Machine-learning estimates, not calculations

{"formula": "orthorhombic Si2N2O", "case": "C_N-Zr_Si complex", "xc": "surrogate HSE06", "remark": "shallow levels aren't counted", "ε(+1/0) − E_V [eV]": 0.45}
{"formula": "monoclinic HfO2", "case": "1NN complex of Ni at a site normally held by Hf with the I_O substitutional defect", "xc": "ML-predicted HSE06", "binding energy (positive if they attract) (between neutral defects) [eV]": 5.74}
{"formula": "fluorite CaF2", "case": "complex of a La_Ca substitution and a K interstitial", "xc": "ML-HSE06", "complex binding energy with E_F at the conduction band's bottom [eV]": 0.55}
{"formula": "2H-WS2", "case": "Cu_i-Na_i complex", "xc": "ML-predicted HSE06", "neutral-state association energy [eV]": 0.75}